| Crystal | Space group | Functional | ρ$_{0λ}$ product [×10⁻¹⁶ Ω m²] |
|---|---|---|---|
| tetragonal La$_{2}$FeN | P4/mmm, tetragonal | ML-r2SCAN+rVV10 | 26 |
| tetragonal ScGeS | P4/nmm, tetragonal | ML-r²SCAN | 13 |